These calculated values have been blurred a little, so none is exact

[approximate HSE06] alpha-SnO (space group P4/nmm), substitutional gallium on the tin site (Ga_{Sn}): acceptor ionization energy (0/-) = 0.59 eV
[approximate HSE06] alpha-Al₂O₃ (space group R-3c), substitutional lanthanum on the aluminum site paired with substitutional carbon on the aluminum site (La_{Al}–C_{Al}): (+/0) defect level above the top of the valence band = 5.43 eV
[approximate HSE06] hexagonal La₂O₃, substitutional nitrogen on the oxygen site paired with substitutional hafnium on the lanthanum site (N_{O}–Hf_{La}): (3+/0) defect level above the top of the valence band = 2.03 eV
[approximate HSE06] anatase TiO2 (space group I41/amd), Al on Ti's site next to Nb on Ti's site (remark: the host may rearrange around Al_Ti–Nb_Ti(+2)): (2+/+) defect level above the top of the valence band = 0.31 eV
[approximate HSE06] cubic Sc2O3 (space group Ia-3), F on O's site next to a vacancy of Sc (remark: at or just beyond a band edge in HSE06): (2-/4-) defect level above the top of the valence band = 5.83 eV
[approximate HSE06] InGaZnO4 (space group P2/m), Mg on Zn's site next to interstitial F, an ordered alloy (remark: Mg_Zn–F_i(+1) can rearrange into a lower defect; Mg_Zn–F_i can rearrange into a lower defect; the host may rearrange around Mg_Zn–F_i(+1)): (+/0) defect level above the top of the valence band = 0.7 eV
[approximate HSE06] baddeleyite-type HfO₂, oxygen monovacancy paired with substitutional aluminum on the hafnium site (V_{O}–Al_{Hf}) (remark: at or just beyond a band edge in HSE06): (2-/3-) defect level above the top of the valence band = 5.81 eV
[approximate HSE06] Si2N2O (space group Cmc21), B on Si's site next to a vacancy of N (remark: B_Si–v_N can rearrange into a lower defect): (0/2-) defect level above the top of the valence band = 5.71 eV
[approximate HSE06] β-Ga₂O₃, substitutional nitrogen on the oxygen site paired with substitutional magnesium on the gallium site (N_{O}–Mg_{Ga}): (-/2-) defect level above the top of the valence band = 2.64 eV
[approximate HSE06] wurtzite AlN, interstitial hydrogen paired with substitutional calcium on the aluminum site (Hᵢ–Ca_{Al}): (0/2-) defect level above the top of the valence band = 4.02 eV
[approximate HSE06] diamond cubic Si, interstitial oxygen paired with a nitrogen substitutional (Oᵢ–N_{Si}): acceptor ionization energy (0/-) = 0.91 eV
[approximate HSE06] monoclinic ZrO₂, oxygen monovacancy paired with substitutional aluminum on the zirconium site (V_{O}–Al_{Zr}) (remark: at or just beyond a band edge in HSE06): (-/2-) defect level above the top of the valence band = 5.24 eV